Surrogate-model predictions

With surrogate r2SCAN+rVV10, we obtain for CaIn2P2 (0001) on top of YF3 (101) a work of separation of 0.61 J/m². Calculations on Cu2ZnGeTe4 (001) on top of ZrCoBi (100) with surrogate r2SCAN+rVV10 yield a work of separation of 2.04 J/m². Calculations on Pm-3n Nb3Sn(100) on Cmcm ZrGe2(001) with surrogate r2SCAN+rVV10 yield a work of separation of 3.18 J/m². With surrogate r2SCAN+rVV10, we obtain for RuO2 (110) on top of TaIr3 (100) a work of separation of 3.81 J/m². With surrogate r2SCAN+rVV10, we obtain for AlB2 (10-12) on top of TaRu (101) a work of separation of 4.04 J/m². Calculations on Sn (101) on top of LaGa2 (10-11) with surrogate r2SCAN+rVV10 yield a work of separation of 1.6 J/m². Calculations on Ni (111) on top of Cs2TeCl6 (100) with surrogate r2SCAN+rVV10 (remark: this method failed a lab check: work of separation) yield a work of separation of 0.36 J/m². Calculations on La(001) on CaF2(110) (fluorite structure) with surrogate r2SCAN+rVV10 (remark: this method failed a lab check: a work of adhesion's change between two substrates) yield a work of separation of 0.62 J/m². With surrogate r2SCAN+rVV10, we obtain for Pt2B (0001) on top of WSe2 (0001) (remark: this method failed a lab check: work of separation) a work of separation of 0.75 J/m². With surrogate r2SCAN+rVV10, we obtain for R-3c TeO3(11-20) on P42/mnm MnO2(100) a work of separation of 2.64 J/m². With surrogate r2SCAN+rVV10, we obtain for ScPt (111) on top of NdMg2 (111) a work of separation of 2.7 J/m². With surrogate r2SCAN+rVV10, we obtain for LaZn (111) on top of Li (100) a work of separation of 1.31 J/m².